Formula, Symmetry, Case, Method, Remark, Result
O12WY6, R-3, native O interstitial, ML-HSE06, further charges may be stable, (1+/0) charge transition level above the VBM 1.01 eV
HgMgO2, I-42d, -, "ML-r2SCAN, quasi-harmonic to first order", -, r2SCAN-calculated average linear thermal expansivity at T = 300 K 4.5 ppm/K
Br2Mg2O, I4/mmm, -, ML-r²SCAN, -, mean linear CTE at 300 K 20.3 ppm/K
amorphous Al59Co34W7, -, -, ML-r²SCAN, a learned potential made the glass; the modulus is about 15% above a fully relaxed glass's, Young's modulus E 153 GPa
Ba5PSn2, P321, -, ML-r²SCAN, -, ħω_p 0.37 eV
Li2O4PtRb2, P1, -, ML-r²SCAN, -, average electron effective mass 17.4 m₀
trigonal MgCl2(0001) contacted by bcc Mo(110), -, -, ML-r2SCAN+rVV10 with HSE06 band edges, this method failed a lab check, electron barrier height 1.76 eV
Au2Co5Ir, I4/mmm, -, ML-r²SCAN, -, estimated E_gap 0.00 eV
cubic SrMg(100)/orthorhombic Rh2S3(100) junction, -, -, ML-r2SCAN+rVV10, this method failed a lab check, separation work 2.64 J/m^2
VPd2 on BeTe(001), -, -, ML-r²SCAN, -, interfacial energy 0.72 J/m^2
Gd2NI3, Fmm2, -, ML-r2SCAN and HSE06, -, high-frequency dielectric constant 4.84
"a-SiHfZrOxNy (Si:Hf:Zr = 55:29:16, O:N = 53:47)", -, -, ML-r2SCAN+rVV10, a learned potential made the glass, density ρ 5.41 g/cm³
BeHg2S7Sc2Zn, R3m, -, ML-r²SCAN, -, estimated E_gap 1.31 eV
amorphous As20Sb61S19, -, -, an ML model of a learned potential, -, density ρ 5.43 g/cm³
Pb(111) on an In2O3(0001) (corundum type) substrate, -, -, ML-r2SCAN+rVV10, this method failed a lab check, ideal work of separation (W_sep) 0.99 J/m^2
Gd9O24Ru3Sr, Cmc2_1, (001) facet, ML-r²SCAN, -, surface energy σ 0.97 J/m^2